Surrogate-model predictions

monoclinic ZrO2 (P21/c), nearest-neighbour configuration of Ni at an interstitial site and In at a site normally held by Zr by ML-predicted HSE06 (remark: shallow levels aren't counted) → transition level below conduction band (0/-1) 1.79 eV
hafnon (HfSiO4), Sb at a Hf site next to interstitial K by estimated HSE06 → energy lowering upon pairing, Sb_Hf(-2) + K_i(+1) → Sb_Hf–K_i(-1) 1.52 eV
monoclinic HfO2, complex of a Co interstitial and a Li interstitial by surrogate HSE06 (remark: shallow levels aren't counted) → charge transition level (+2/+1) below the conduction band minimum 1.81 eV
α-quartz SiO2, Ag on Si's site next to C on Si's site by ML-estimated HSE06 (remark: shallow levels aren't counted) → location of ε(+1/0) above the valence band edge 0.96 eV
Y2O3 (Ia-3), S on the O site paired with a O vacancy with charge 0, bixbyite by estimated r2SCAN → migration energy 2.86 eV
cubic diamond (C), Si_C-C_i pair by estimated HSE06 → pair binding energy (Si_C(0) + C_i(-1) → Si_C–C_i(-1)) 2.11 eV
bixbyite In2O3, complex of a single Be interstitial and Cl at a site normally held by O at nearest-neighbour separation by estimated HSE06 → binding energy at E_F = the conduction band's bottom -0.58 eV
c-Si, Cl_i-F_i complex by estimated HSE06 → binding energy (attraction positive) for Cl_i(+1) + F_i(+1) → Cl_i–F_i(+2) 0.17 eV